Formula; Method; Remark; Ideal work of separation (W_sep) [J/m2]
HoRh(110) on TeO₂(100); ML-r2SCAN+rVV10; this method failed a lab check; 3.5
As₂Te₃(100) on Zn₂SnO₄(001) [spinel (100)]; ML-r2SCAN+rVV10; this method failed a lab check; 0.5
Fm-3m NaCl(100) on R-3m LiHoS2(10-14), fit 3; ML-r2SCAN+rVV10; this method failed a lab check; 0.5
t-HfO₂(100) on PbF₂(111); ML-r2SCAN+rVV10; this method failed a lab check; 1.4
PaAs(100) on Bi₂O₂Te(112); ML-r2SCAN+rVV10; this method failed a lab check; 1.6
NbP(001) on Zr(0001); ML-r2SCAN+rVV10; this method failed a lab check; 4.4
MgTe(112̄0) on GaP(110), coincidence cell 2; ML-r2SCAN+rVV10; this method failed a lab check; 0.5
Ni₃B(010) on NiB(110); ML-r2SCAN+rVV10; this method failed a lab check; 4.8
La₁₀Si₈O₃(101̄0) on Mg₄Ta₂O₉(0001); ML-r2SCAN+rVV10; this method failed a lab check; 1.5
MgGeN₂(120) on LuMg(100); ML-r2SCAN+rVV10; this method failed a lab check; 3.6
Ta₃AlC₂(0001) on Si₂CN₄(100); ML-r2SCAN+rVV10; this method failed a lab check; 2.8
I4/mcm Ba3TiS5(001) on R-3c Al2O3(0001); ML-r2SCAN+rVV10; this method failed a lab check; 1.3
RbI(100) on Cu(100); ML-r2SCAN+rVV10; this method failed a lab check; 0.6
Sn(100) on RbErS₂(101̄1); ML-r2SCAN+rVV10; this method failed a lab check; 0.4
SrGa₄O₇(100) on MgH₂(100); ML-r2SCAN+rVV10; this method failed a lab check; 1.9
Ag(110) on La₂TiO₅(100); ML-r2SCAN+rVV10; this method failed a lab check; 1.0
ZrW₂(100) on WSe₂(0001); ML-r2SCAN+rVV10; this method failed a lab check; 1.5
ZnSe₂(100) on YPtSb(110), coincidence cell 2; ML-r2SCAN+rVV10; this method failed a lab check; 1.5
BaCl₂(001) on Cr(110); ML-r2SCAN+rVV10; this method failed a lab check; 1.0
YbSi₂(101̄1) on Cu(110), coincidence cell 4; ML-r2SCAN+rVV10; this method failed a lab check; 2.6
MgNb₂O₆(100) on InSb(110); ML-r2SCAN+rVV10; this method failed a lab check; 0.6
ZrRh₃(110) on triclinic HfZrO₄(101) [baddeleyite (-101)]; ML-r2SCAN+rVV10; this method failed a lab check; 2.3
RbLaS₂(101̄4) on InN(101̄0); ML-r2SCAN+rVV10; this method failed a lab check; 1.0
R-3m Pt2Te3(0001) on Fm-3m YSe(100); ML-r2SCAN+rVV10; this method failed a lab check; 1.0
Fm-3m HgF2(111) on Fm-3m Pd(111), fit 3; ML-r2SCAN+rVV10; this method failed a lab check; 1.5
NbB(001) on ZrSe₃(001); ML-r2SCAN+rVV10; this method failed a lab check; 1.8
VP(101̄0) on TiO₂(101) [I4₁/amd]; ML-r2SCAN+rVV10; this method failed a lab check; 0.7
TiAl(110) on Ba₃As₂O₈(011̄2); ML-r2SCAN+rVV10; this method failed a lab check; 1.1
InAs(110) on Li₂O(111); ML-r2SCAN+rVV10; this method failed a lab check; 0.3
I4/mcm CuAl2(211) on P63mc AlN(11-20); ML-r2SCAN+rVV10; this method failed a lab check; 2.0
Re(0001) on TiC(100), coincidence cell 2; ML-r2SCAN+rVV10; this method failed a lab check; 4.0
Cu(100) on WB₂(0001); ML-r2SCAN+rVV10; this method failed a lab check; 4.3